Estimates, from a fitted model

For each compound: ML-estimated index of refraction; ML-estimated Debye temperature [K]; ML-estimated incompressibility [GPa]; ML-estimated thermal conductivity κ [W/m·K]; ML-estimated average atomic volume [Å³]
CsSm(SO4)2 (space group P2/c): 1.63 290 42.1 1.52 15.11
F2: 1.41 160 4.01 2.33 15.15
CsHCS2O4F2: 1.53 180 12.4 0.84 16.57
Fe1.05Co0.01Si0.096Ge0.864H6O6: 1.70 510 70 2.08 8.21
Sm3GdGe2Te8: 4.03 200 48.5 0.64 30.4
NaHo(SiO3)2: 1.66 510 93 3.23 12.51
LiAl0.79Fe0.21Si2O6: 1.65 730 129 5.4 10.38
Cu0.32Bi1.9In0.1Se3: 4.42 160 39.8 0.62 27.7
CsGaH8N4: 1.67 310 23.6 1.75 11.24
K3Li3Ga2F12: 1.38 370 41.7 1.95 13.25
Ba4SrIrWO10: 2.16 310 101 1.25 15.64
Pr2Al2CdHgS8: 2.47 260 54 0.76 23.2
Ga2Fe2NiTe3O16: 2.15 550 193 7.9 10.69
K3CaHP2S8: 1.94 240 20.5 0.87 24.3
MnH4(IO)2: 1.84 180 17.6 1.24 17.53
Cs2Tb2Ag2C4O7: 1.88 230 47.0 1.19 17.68
Cs3CrAs3: 2.76 130 14.9 0.86 37.4
Zn2Cu0.2Co0.8P2O8: 1.70 440 82 2.82 11.84
Rb2ZnF4(H2O)2: 1.43 280 29.5 0.95 12.76
Cu4Pt3O7: 2.94 310 165 9.5 11.45
SiBi4W2O14: 2.38 300 81 1.31 13.58
K2Ni1.96Cu0.04S3O12: 1.60 410 45.6 2.87 12.86
Na2CuCl4 (space group R-3): 1.63 220 21.4 1.23 22.8
HfBi2P6S20: 2.61 210 20.6 0.99 24.7